This document contains no calculations or measurements, only machine-learned estimates of what each named method would give. Some random noise has been added.

Question: For the Zn_i defect held at a vacancy whose nearest neighbours include one Mg in Ge, what is the neutral-interstitial binding energy in ML-predicted HSE06? Answer: 3.1 eV.
For reference, the ML-predicted HSE06 defect-pair binding energy for N at a site normally held by O and the Pd interstitial side by side in α-quartz SiO2 (remark: all defects neutral) is 5.06 eV.
What does ML-predicted r2SCAN give for the solute segregation energy (energy with the dopant at its preferred interface site less that with it in the semiconductor) of an interstitial Fe atom at the junction of AuAl2 and SiGe(001) (remark: an idealized interface)? -2.2 eV.
Within ML-predicted HSE06, the pairwise binding energy for Pt at a site normally held by Ge directly beside a single Se atom replacing Ge in SiGe (F-43m) (remark: all defects neutral) comes to 1.4 eV.
